ML estimates for known or invented materials (not simulated directly).

interface between Ni3Ru and Al2O3, with 4.5 interfacial O atoms per nm² / ML-r2SCAN (remark: a learned potential made the glass) / rigid work of separation 2.0 J/m2
interface between crystalline Ti3Nb and HfO2 / ML-r2SCAN (remark: a learned potential made the glass) / rigid work of separation 4.3 J/m2